Output of a DFT surrogate for known or invented materials

ML-r²SCAN gives the (151) surface plane of Co-Ni compound Co5Ni3 [Cmmm] a work function of 4.83 eV.

ML-r²SCAN predicts that Sr and Ge on each other's sites in Sr2GeO4 [Pbam] (charge: 0) has an energy to exchange two nearby atoms of 2.38 eV.